Estimated by a model fitted to DFT

Compound, Symmetry, Case, Theory, Result
wurtzite AlN, P63mc, Ba on Al's site next to Ge on Al's site, estimated HSE, binding energy (positive if they attract) (Ba_Al(0) + Ge_Al(+1) → Ba_Al–Ge_Al(+1)) 0.33 eV
wurtzite gallium nitride, -, defect pair of a Ca dopant on a Ga site and a Ti dopant on a Ga site, ML-predicted HSE, binding energy (positive if they attract) (Ca_Ga(-1) + Ti_Ga(+1) → Ca_Ga–Ti_Ga(0)) 0.73 eV
4H-SiC, P63mc, Cl on C's site next to Sn on Si's site, surrogate HSE, binding energy (positive if they attract) (Fermi level at mid-gap) 0.02 eV
InGaZnO4, P2/m, "Si on Ga's site next to a vacancy of O, an ordered alloy", ML-estimated HSE, binding energy (positive if they attract) (Fermi level at the conduction band's bottom) -0.43 eV
sapphire (alumina), -, defect pair of an Al-site vacancy and interstitial O, ML-predicted HSE, binding energy (positive if they attract) (v_Al(-3) + O_i(-2) → v_Al–O_i(-5)) -1.02 eV
monoclinic ZrO2, P21/c, In on Zr's site next to La on Zr's site, estimated HSE, binding energy (positive if they attract) (In_Zr(-1) + La_Zr(-1) → In_Zr–La_Zr(-2)) -0.03 eV
baddeleyite-type hafnium oxide, -, defect pair of a B dopant on a Hf site and a Nb dopant on a Hf site, ML-HSE, binding energy (positive if they attract) (between neutral defects) 3.34 eV
zincblende SiGe, -, "defect pair of a S dopant on a Ge site and a Sc dopant on a Si site, ordered alloy phase", estimated HSE, binding energy (positive if they attract) (S_Ge(+2) + Sc_Si(-1) → S_Ge–Sc_Si(+1)) 1.53 eV
β-Ga2O3, C2/m, As on Ga's site next to Be on Ga's site, ML-estimated HSE, binding energy (positive if they attract) (Fermi level at the conduction band's bottom) 0.14 eV
monoclinic HZO (HfZrO4), Pc, "defect pair of a Ga dopant on an O site and an In dopant on a Hf site, ordered alloy phase", ML-HSE, binding energy (positive if they attract) (Ga_O(-3) + In_Hf(-1) → Ga_O–In_Hf(-4)) -0.01 eV
diamond cubic silicon, -, defect pair of a Pt substitutional and interstitial Be, ML-HSE, binding energy (positive if they attract) (between neutral defects) 1.22 eV